Surrogate-model predictions for real and hypothetical materials (not simulated directly):

Compound & Space group & Case & Method & Remark & Result \\
\hline
monolayer ZrS3 on Tl(0001) & - & - & ML-r2SCAN+rVV10 & - & unrelaxed work of separation W_sep 0.5 J/m^2 \\
SbWO₄ & P2/c & calculated at 300 K & ML-r2SCAN+U & - & isotopically pure κph 3 W/m-K \\
La₃Tl₄Bi₉O₂₄ & P6̄ & - & ML-r2SCAN+U+rVV10 & - & predicted E_gap 1.3 eV \\
ZnCdTe (Zn content 18.75%)/HgMgTe (Hg content 50%) heterojunction, coherently strained to (001)-oriented CdTe & - & - & ML-HSE06 with spin–orbit coupling & this method failed a lab check & valence band offset ΔEv (positive if lower in Hg₀.₅Mg₀.₅Te) 0.1 eV \\